Machine-learning estimates, not calculations

When Mo2B(101) (I4/mcm) on a BaCu2O2(001) (I4_1/amd) substrate is calculated with ML-estimated r²SCAN+rVV10 (remark: this method failed a lab check: work of separation), the work of separation (WoS) is 2.39 J/m^2.